Machine-learning estimates for materials that may not exist

Task: estimate the ML-r2SCAN+rVV10 shifted to the HSE06 gap result for KLiPb2F6 (R3).
Answer: direct absorption at 589 nm 0 per μm

Task: estimate the ML-r2SCAN shifted to the HSE06 gap result for AlK₅F₈ (I2₁3, No. 199).
Answer: direct absorption at 589 nm 0 per μm

Q: What does ML-r2SCAN shifted to the HSE06 gap give for Bi₃CsO₄I₂ (Amm2, No. 38)?
A: The direct absorption at 589 nm is 0 per μm.

Task: estimate the ML-r2SCAN+rVV10 shifted to the HSE06 gap result for Li₂Rb₂OCl₂ (I4/mmm, No. 139).
Answer: direct absorption at 589 nm 0 per μm

Q: What does ML-r2SCAN shifted to the HSE06 gap give for NaAuI₄O₁₂ (P1, No. 1)?
A: The direct absorption at 589 nm is 0 per μm.

Q: What does ML-r2SCAN+rVV10 shifted to the HSE06 gap give for Na2ThAg2OsI8Cl4 (C2/m)?
A: The direct absorption at 589 nm is 9 per μm.

Q: What does ML-r2SCAN+U shifted to the HSE06 gap give for Fe2Co2O7 (P1)?
A: The direct absorption at 589 nm is 13 per μm.

Q: What does ML-r2SCAN+rVV10 shifted to the HSE06 gap give for InZnCsBr₆ (P312, No. 149)?
A: The direct absorption at 589 nm is 0 per μm.